Estimates, from a fitted model

ML-estimated θ_D [K]
Lu7Al3: 218
LaSi13: 492
Li0.88Nb3O0.28N3.72: 511
Lu0.8Sc0.2MnSi: 358
SrPr2HfO6: 407
HfCd2SiSe6: 193
LaCu0.2Te2Au0.2: 201
BaCu2P2 (I4/mmm, tetragonal): 309
YbAgTe4: 156
BiAlO4: 523
K2ScMn2: 183
La4Ge6Ir7: 258
Si3IrS: 412
YOs3B2: 364
MnSb4S7 (C2/m, monoclinic): 212
Ta0.99Sb0.01PbSe2: 146
BiSe2Cu: 183
Fe0.97Co0.03B: 730
SrCu2As1.5Sb0.5: 232
P6/mmm Nb7Mn3B8: 703
Sr2Ga4H4O: 346
Pd5SbP: 225
Nb20.4Ru5.67Ir0.03Ge3.9: 410
Ir17Br15: 153
Li2BCo3: 432
Ni2Ru: 479
LaAl4Si2Pd: 408
Lu0.7Sc0.3MnSi: 365
ZnSiEr2P4: 341
K2Mo0.97Te0.03O4: 257
Tm2Zr3S9: 287
Ta0.92W0.08Se2: 201